Estimates from a network trained on simulations for real and hypothetical materials (not calculations)

CdSc3NaTe2Se4 (C2/c) by ML-r2SCAN and r2SCAN+rVV10 -> static relative permittivity 21.0
amorphous As11P12Sb17Si60 by ML-r2SCAN+rVV10 (remark: a learned potential made the glass) -> Young's modulus 66 GPa
LaCs3F6 (C2/m) by ML-r2SCAN meta-GGA -> effective mass of holes 6.2 m₀
GaNaGeS4 (I-4), S_Ge defect by ML-r2SCAN+rVV10 with HSE06 band edges (remark: further charges may be stable) -> (1+/0) CTL above the VBM 1.23 eV
HfTiRh2 (I4/mmm), (001) surface by ML-r2SCAN meta-GGA -> E_vac − EF 3.87 eV
a-In0.62Si0.19Ga0.19O1.59 by ML-r2SCAN+rVV10 (remark: a learned potential made the glass) -> Young's modulus 99 GPa
WNa6N4 (P4_2/nmc) by ML-r2SCAN meta-GGA -> B0 59 GPa
MoCu2S4 (P-42m), Nb_Mo defect by ML-DD-RSH-CAM (remark: further charges may be stable) -> (1+/0) CTL above the VBM 0.32 eV